Neural-network predictions for real and hypothetical materials:

[ML-r²SCAN+rVV10 with HSE06 band edges] monolayer α-In2Se3 (octahedral In down) on Td-WTe2 (remark: this method failed a lab check): electron barrier height = -0.20 eV